Estimated by a model fitted to DFT

1. monoclinic hafnium oxide in P2_1/c, (Hf_{O} + O_{i}) complex: ML-predicted HSE (remark: shallow levels aren't counted) (2+/0) defect level above the top of the valence band 3.75 eV